| compound | symmetry | case | method | remark | result |
|---|---|---|---|---|---|
| amorphous Y89Hf11 oxide | - | - | ML-r2SCAN+rVV10 | a learned potential made the glass | formation energy -3.77 eV/atom |
| Sr₂Ce₄Cu₂Sb₁₂Rh₅ | Pmm2 | - | ML-DFT (r2SCAN) | - | shear modulus 34.7 GPa |
| BiCuLaSe₃ (0 1 0) surface | Cmcm | - | ML-DFT (r2SCAN) | - | surface energy 0.27 J/m2 |
| Tb2ScP3 | P321 | (10-10) surface | ML-r2SCAN+rVV10 | - | work function 3.90 eV |
| InS (indium(II) sulfide) | I4/mcm | - | ML-HSEsol | - | static dielectric constant 23.7 |
| ScDyS3 | P21/m | - | ML-DFT (r2SCAN) | 4f levels left out | predicted band gap 1.37 eV |
| SrZnOS | Pbca | - | ML-hybrid DFT (HSE06) | - | predicted band gap 3.81 eV |
| W₂Mn₂C₃ | Pccm | - | ML-DFT (r2SCAN) | - | predicted band gap 0.00 eV |
| N₃In/a-Al₂O₃ interface | - | - | ML-DFT (r2SCAN) | a learned potential made the glass | unrelaxed work of separation 1.20 J/m² |
| Ba₃Al₂HfO₈ | P3̄m1 | - | ML-DFT (r2SCAN) | - | electron effective mass 0.88 m_e |
| La₂BiMg₆Rh₇O₂₄ | R3̄ | - | ML-hybrid DFT (HSE06) | - | formation energy -1.76 eV/atom |
| Y₆As₄O₁₅ | P1̄ | - | ML-hybrid DFT (HSE06) | - | predicted band gap 4.35 eV |
| melt-quenched amorphous 37.9In₂O₃-56.6SnO₂-5.5ZrO₂ (mol%) | - | - | ML-r2SCAN+rVV10 | a learned potential made the glass | density 6.70 g/cm³ |
| Ag₃TaPo₄ | P4̄3m | point defect Ag_Ta | ML-hybrid DFT (HSE06) | further charges may be stable | transition level above valence band (0/-1) 0.37 eV |
| sodium oxide (110) (antifluorite type) covered by CuPd(110) | - | - | ML-r2SCAN+rVV10 with HSE06 band edges | - | electron barrier 1.25 eV |
| BaGePbS₆ | P312 | - | ML-hybrid DFT (HSE06) | - | predicted band gap 1.36 eV |